Approximate values from a learned model (not first-principles results)

Formula, Symmetry, System, Method, Ionization energy [eV]
BaGeP2, C2/c, (30-1) surface plane, ML-r2SCAN+rVV10, 3.89
In7Te10, R32, (01-12) surface plane, ML-r2SCAN meta-GGA, 5.34
BaSr2WO6, P21/c, (010) surface, ML-r2SCAN meta-GGA, 5.03
MoW2AlO8, P2/c, (010) surface plane, ML-r2SCAN+U+rVV10, 5.38
SeO2, R-3, (01-12) surface, ML-r2SCAN meta-GGA, 7.52
RhAuS2, R-3m, (01-12) surface plane, ML-r2SCAN+rVV10, 5.67
Al2BeC2, R3m, (11-20) surface plane, ML-r2SCAN meta-GGA, 4.77
UMgRa2O6, Fm-3m, (111) surface plane, ML-r2SCAN meta-GGA, 4.08
LaKSi, Pnma, (101) surface plane, ML-r2SCAN meta-GGA, 2.27
MgPb2Cl6, P-3, (20-21) surface plane, ML-r2SCAN+rVV10, 7.57
In3AgSb2Te2, P-4m2, (001) surface plane, ML-r2SCAN+rVV10, 5.44
AlRb7Fr7PSe7O25, P-3m1, (0001) surface plane, ML-r2SCAN meta-GGA, 4.24